Machine-learning estimates, not calculations

[ML-predicted r²SCAN] zinc sulfide (space group F-43m), migration of the molybdenum interstitial, zinc-blende, neutral charge state: migration barrier = 0.99 eV